Calculated results with some random noise added

According to approximate HSE06, an O atom at an interstitial site beside Ge on the Zr site in m-ZrO2 has a binding energy (positive if they attract) (Ge_Zr(0) + O_i(0) → Ge_Zr–O_i(0)) of 0.34 eV. According to approximate HSE06, calcium substituting for aluminum next to yttrium substituting for aluminum in α-Al2O3 has an energy lowering upon pairing, Ca_Al(-1) + Y_Al(0) → Ca_Al–Y_Al(-1) of 0.61 eV. According to approximate HSE06, substitutional titanium on the silicon sublattice paired with a missing silicon atom in 4H-SiC (remark: Ti_Si–v_Si can rearrange into a lower defect; v_Si can rearrange into a lower defect) has a binding energy (positive if they attract) (Ti_Si(0) + v_Si(-2) → Ti_Si–v_Si(-2)) of 0.4 eV. According to approximate HSE06, the nearest-neighbour pair of La at a site normally held by Hf and a single N atom replacing O in HfZrO4 [Pc] (an ordered alloy) (remark: La_Hf–N_O(+4) has rearranged away from the named sites; La_Hf–N_O(+4) may not be converged; the host may rearrange around N_O(+5); N_O(+5) may not be converged) has a binding energy (positive if they attract) (La_Hf(-1) + N_O(+5) → La_Hf–N_O(+4)) of 1.75 eV. According to approximate HSE06, substitutional O on the Se site with the P-on-Se substitution as its nearest neighbour in 2H-WSe2 [P63/mmc] has a complex binding energy for total charge -1 of 0.43 eV. According to approximate HSE06, interstitial H as a nearest neighbour of the As-on-Ga substitution in zinc-blende GaAs has an equilibrium binding energy at the valence band's top of 0.24 eV. According to approximate HSE06, C on O's site next to Zn on Ga's site in β-Ga2O3 [C2/m] has a defect-pair binding energy for C_O(-1) + Zn_Ga(-1) → C_O–Zn_Ga(-2) of -0.93 eV. According to approximate HSE06, Ca on Y's site next to F on O's site in bixbyite Y2O3 has a pair binding energy at total charge 0 of 0.58 eV. At the approximate HSE06 level, a complex of an extra H atom between lattice sites and a single Au atom replacing Si at nearest-neighbour separation in silicon shows a binding energy for all-neutral constituents of 1.37 eV. At the approximate HSE06 level, Ga at a site normally held by Ti directly beside Ga occupying one Ti site in rutile TiO2 (remark: sensitive to the host's soft mode; Ga_Ti–Ga_Ti can rearrange into a lower defect) shows a complex binding energy with E_F at the host's own trapped electron's level of 0.23 eV. At the approximate HSE06 level, a V_O vacancy beside a F atom occupying an O site in rutile GeO2 [P42/mnm] shows a pair binding energy at total charge 0 of 0.6 eV. According to approximate HSE06, the Al_Si-Al_Si pair in zircon, ZrSiO4 has a binding energy (positive if they attract) (Al_Si(-1) + Al_Si(-1) → Al_Si–Al_Si(-2)) of -0.03 eV. According to approximate HSE06, Mg on Zn's site next to interstitial F in InGaZnO4 [P2/m] (an ordered alloy) (remark: Mg_Zn–F_i can rearrange into a lower defect; F_i can rearrange into a lower defect) has a binding energy for E_F pinned at the valence band's top of 0.33 eV. According to approximate HSE06, the nearest-neighbour configuration of a single Y atom replacing Hf and La occupying one Hf site in monoclinic HfO2 [P21/c] (remark: the host may rearrange around La_Hf–Y_Hf(+1); a lower state of La_Hf–Y_Hf(+1) may be missing; the host may rearrange around La_Hf(+1)) has a complex binding energy, La_Hf(+1) + Y_Hf(0) → La_Hf–Y_Hf(+1) of 1.43 eV. According to approximate HSE06, the S_O-O_i complex in quartz (SiO2) [P3221] has a binding energy associated with S_O(+1) + O_i(0) → S_O–O_i(+1) of 3.57 eV. At the approximate HSE06 level, an empty O lattice site in the first coordination shell of the Ca_La substitutional defect in rhombohedral LaAlO3 [R-3c] shows a complex binding energy, Ca_La(-1) + v_O(+2) → Ca_La–v_O(+1) of 0.86 eV. At the approximate HSE06 level, a complex of O at a N site and a V_B vacancy in c-BN shows a reaction energy gain for O_N(+1) + v_B(0) → O_N–v_B(+1) of 1.32 eV. At the approximate HSE06 level, a complex of O at a P site and Te replacing a P atom in zinc-blende GaP (remark: the host may rearrange around O_P–Te_P(0)) shows a complex binding energy with E_F at mid-gap of 0.51 eV. According to approximate HSE06, a complex of Y replacing an Al atom and a vacancy on the Al site in wurtzite AlN [P63mc] (remark: Y_Al–v_Al can rearrange into a lower defect; v_Al can rearrange into a lower defect) has a binding energy of the complex formed via Y_Al(0) + v_Al(-2) → Y_Al–v_Al(-2) of 0.56 eV. At the approximate HSE06 level, the nearest-neighbour configuration of Al occupying one Ga site and the Ca-on-Ga substitution in wurtzite GaN shows a binding energy of the -1 complex of 0.36 eV. According to approximate HSE06, a nearest-neighbor pair of a zirconium atom occupying a lanthanum site and a strontium atom occupying a lanthanum site in hexagonal La2O3 (remark: a level of Zr_La(0) may be missing) has a binding energy (positive if they attract) (between neutral defects) of 4.73 eV. At the approximate HSE06 level, Ga on the In site next to a F_i interstitial in bixbyite In2O3 [Ia-3] (remark: Ga_In–F_i can rearrange into a lower defect; F_i can rearrange into a lower defect) shows a stabilization energy of the pair in Ga_In(0) + F_i(-1) → Ga_In–F_i(-1) of 0.42 eV. At the approximate HSE06 level, H at an interstitial site and F occupying one O site on neighbouring sites in HfSiO4 [I41/amd] shows a pair binding energy at total charge +2 of -0.12 eV. According to approximate HSE06, N on the O site next to a H atom at an interstitial site in Cu2O [Pn-3m] has a charge-conserving binding energy for N_O(-1) + H_i(+1) → N_O–H_i(0) of 1.5 eV. At the approximate HSE06 level, the 1NN complex of Zn substituting for In with C on the P sublattice in zinc-blende InP (remark: C_P–Zn_In(+2) can rearrange into a lower defect; the host may rearrange around C_P–Zn_In(+2)) shows a binding energy (positive if they attract) (C_P(-1) + Zn_In(-1) + 4 h⁺ → C_P–Zn_In(+2)) of 0.02 eV. According to approximate HSE06, Mg on C's site next to Sn on C's site in diamond (C) has a charge-conserving binding energy for Mg_C(-1) + Sn_C(0) → Mg_C–Sn_C(-1) of 2.91 eV. According to approximate HSE06, substitutional chlorine on the sulfur sublattice next to chlorine replacing a sulfur atom in 2H-WS2 [P63/mmc] has a defect-pair binding energy for Cl_S(0) + Cl_S(0) → Cl_S–Cl_S(0) of 0.6 eV. According to approximate HSE06, N at an O site paired with a missing O atom in cubic Sc2O3 [Ia-3] has a binding energy (Fermi level at mid-gap) of 0.71 eV. At the approximate HSE06 level, a Zn vacancy beside Ag replacing a Zn atom in zinc-blende ZnS (remark: Ag_Zn–v_Zn can rearrange into a lower defect) shows an energy gain upon Ag_Zn(-1) + v_Zn(-1) → Ag_Zn–v_Zn(-2) of -0.08 eV.